Output of a DFT surrogate for real and hypothetical materials (not simulated directly).

Calculations on CeDy5SiS7 in Pmn21 with ML-r²SCAN, quasi-harmonic to first order yield a mean linear thermal expansion at 300 K by r2SCAN of 10.6 10⁻⁶/K.